Properties predicted by machine learning for possibly hypothetical materials.

Within ML-r²SCAN, Mg$_{2}$Sc$_{30}$Te$_{6}$Ru$_{21}$ (space group Amm2) is found to have a predicted electronic band gap of 0.00 eV.

Within ML-r²SCAN, melt-quenched amorphous Si$_{0.7}$Ba$_{0.3}$O$_{1.195}$N$_{0.337}$ (remark: a learned potential made the glass) is found to have a total dielectric constant (electronic + ionic) of 9.0.